Properties predicted by machine learning for possibly hypothetical materials (not simulated directly):

ML-r²SCAN predicts that HfTiCe₂Sn₄ (space group P4mm) has a predicted E_g (with SOC) of 0.00 eV.
ML-r2SCAN+rVV10 gives SrSb₃ (space group Pmm2) a predicted E_g (with SOC) of 0.00 eV.
ML-HSE gives CsSH (space group Pnna) a predicted E_g (with SOC) of 4.39 eV.
ML-HSE predicts that Si₂Sb₂As₄RuPt (space group P1̄) has a predicted E_g (with SOC) of 0.72 eV.